At the ML-r²SCAN+rVV10 level, Ta(110) on top of NaCl(001) (remark: this method failed a lab check) shows a work of separation of 0.38 J/m².